Task: estimate the ML-r²SCAN+rVV10 result for amorphous 53.3SiO2·18.3Al2O3·28.4HfO2 (remark: a learned potential made the glass).
Answer: formation energy -3.19 eV/atom

Task: estimate the ML-r²SCAN+rVV10 result for amorphous Si0.64B0.36O0.929N0.594 (remark: a learned potential made the glass).
Answer: formation energy -2.02 eV/atom

Q: What does ML-r2SCAN give for amorphous Ca80Y11Zr9 (remark: a learned potential made the glass)?
A: The formation energy is 0.13 eV/atom.

Task: estimate the ML-r²SCAN+rVV10 result for amorphous 72.4In2O3·20.7SnO2·6.9HfO2 (remark: a learned potential made the glass).
Answer: formation energy -1.87 eV/atom

Task: estimate the ML-r²SCAN+rVV10 result for amorphous C59B41 at 3.347 g/cm³ (remark: a learned potential made the glass).
Answer: formation energy 0.50 eV/atom

Task: estimate the ML-r²SCAN+rVV10 result for amorphous Ti0.34In0.33Si0.28La0.05O1.479N0.221 (remark: a learned potential made the glass).
Answer: formation energy -2.58 eV/atom

Q: What does ML-r²SCAN+rVV10 give for amorphous Al52Ge28Te20 (remark: a learned potential made the glass)?
A: The formation energy is -0.08 eV/atom.

Q: What does ML-r²SCAN+rVV10 give for amorphous 56.2La2O3·26.6HfO2·17.2ZrO2 (remark: a learned potential made the glass)?
A: The formation energy is -3.73 eV/atom.

Q: What does ML-r²SCAN+rVV10 give for amorphous 33.1B2O3·59.2SiO2·7.7In2O3 (remark: a learned potential made the glass)?
A: The formation energy is -2.63 eV/atom.

Task: estimate the ML-r²SCAN+rVV10 result for amorphous Ti83B17 oxide (remark: a learned potential made the glass).
Answer: formation energy -3.15 eV/atom

Q: What does ML-r²SCAN+rVV10 give for amorphous Nb39Te61 (remark: a learned potential made the glass)?
A: The formation energy is -0.29 eV/atom.

Task: estimate the ML-r²SCAN+rVV10 result for amorphous Ti10Si13P73H4 (ρ = 2.046 g/cm³) (remark: a learned potential made the glass).
Answer: formation energy -0.14 eV/atom

Task: estimate the ML-r²SCAN+rVV10 result for amorphous Sc26As30Se44 (remark: a learned potential made the glass).
Answer: formation energy -0.85 eV/atom

Task: estimate the ML-r²SCAN+rVV10 result for amorphous 52.4TiO2·19Nb2O5·28.6PbO (remark: a learned potential made the glass).
Answer: formation energy -2.82 eV/atom

Task: estimate the ML-r²SCAN+rVV10 result for amorphous Sn4Ge35Se61 (remark: a learned potential made the glass).
Answer: formation energy -0.19 eV/atom

Q: What does ML-r²SCAN+rVV10 give for amorphous 49Nb2O5·36La2O3·15Ta2O5 (remark: a learned potential made the glass)?
A: The formation energy is -3.25 eV/atom.

Task: estimate the ML-r²SCAN+rVV10 result for amorphous 63.8HfO2·28.1TiO2·8.1Nb2O5 (remark: a learned potential made the glass).
Answer: formation energy -3.49 eV/atom

Task: estimate the ML-r²SCAN+rVV10 result for amorphous Al56Ge44 (ρ = 2.279 g/cm³) (remark: a learned potential made the glass).
Answer: formation energy 0.13 eV/atom

Q: What does ML-r²SCAN+rVV10 give for amorphous Si66N34 (at.%, ρ = 1.887 g/cm³) (remark: a learned potential made the glass)?
A: The formation energy is -0.30 eV/atom.

Task: estimate the ML-r²SCAN+rVV10 result for amorphous In9Te35Se7S49 (remark: a learned potential made the glass).
Answer: formation energy -0.05 eV/atom

Q: What does ML-r²SCAN+rVV10 give for amorphous Zr0.71Si0.29O1.66N0.226 (remark: a learned potential made the glass)?
A: The formation energy is -3.19 eV/atom.

Q: What does ML-r²SCAN+rVV10 give for amorphous Ta0.87Hf0.09B0.04O1.336N0.719 (remark: a learned potential made the glass)?
A: The formation energy is -2.42 eV/atom.

Q: What does ML-r²SCAN+rVV10 give for amorphous Ni14Nb7C79 (ρ = 2.672 g/cm³) (remark: a learned potential made the glass)?
A: The formation energy is 0.46 eV/atom.

Task: estimate the ML-r²SCAN+rVV10 result for amorphous 65TiO2·25La2O3·10GeO2 (remark: a learned potential made the glass).
Answer: formation energy -3.43 eV/atom